Source of all values: a machine-learned model estimating the named method's output, not calculations or measurements. Some random noise has been added.

[estimated r2SCAN] The interface segregation energy for an extra Sc atom between lattice sites placed at the ScB<sub>2</sub>-on-SiGe(001) interface (remark: an idealized interface) is -2.0 eV.
Checked the estimated HSE06 overall cluster binding energy (all species neutral, positive when more stable than the fully separated parts) for the vacancy-dopant cluster S2Be2V in diamond cubic Si (Fd-3m) and got 8.8 eV.
Going by estimated HSE06, the binding energy (positive if they attract) (between neutral defects) for a vacancy of O next to interstitial Au in wurtzite ZnO (P63mc) should be 3.9 eV.
For the full dissociation energy (cost of separating the cluster into a vacancy and individual dopants, all neutral) of a vacancy decorated with two In and two Si on adjacent substitutional sites in α-Ge, estimated HSE06 yields 2.2 eV.
For the binding energy E$_{b}$ (neutral defects, energy released on pairing) for the Bi–O complex (Bi$_{P}$–O$_{P}$) in GaP, the estimated HSE06 value is 0.4 eV.
Evaluating the association energy for neutral pair from neutral constituents (isolated defects minus complex) for a pair made of antimony at the oxygen position and silicon at the oxygen position in fluorite CeO2 with estimated HSE06 gives -0.7 eV.
In the case of Ti(0001) in contact with TeO<sub>2</sub>(101) (paratellurite structure) across an interface containing Ti at an areal density of 3.5 nm^-2 (remark: not checked against measurements), the interfacial work of separation (both surfaces relaxed, impurity retained by the one that binds it more strongly) from estimated r2SCAN is about 4.3 J/m2.
With exchange and correlation described by estimated HSE06, the binding energy (positive if they attract) (between neutral defects) for the Sb–Sn complex (Sb_O–Sn_Ga) in monoclinic Ga2O3 is about 1.2 eV.
Density functional theory with estimated r2SCAN puts the relaxed film-substrate work of separation for Au(001) deposited over an amount of Cr equivalent to 0.21 ML on SiO<sub>2</sub>(101) (α-cristobalite structure) (remark: not checked against measurements) at 0.2 J/m2.
For Mo at an interstitial site at the interface between W and Si(001) (remark: an idealized interface), the interfacial segregation energy expected from estimated r2SCAN is -2.3 eV.
At the estimated HSE06 level, the complex binding energy (energy cost of separating the pair) for neutral defects for a pair made of a Re dopant on a Ga site and a Sb dopant on an O site in beta-gallia (#12) is -0.1 eV.
Our estimated HSE06 estimate of the binding energy (neutral pair from neutral constituents, energy released on pairing) for a complex of an Y substitutional on Zn and a Sb substitutional on Zn in wurtzite ZnO is about 0.7 eV.
In the estimated HSE06 description of a nearest-neighbor Ag_i–Cd_Ge pair in α-Ge, the binding energy of the complex (neutral defects, energy released on pairing) is 1.62 eV.
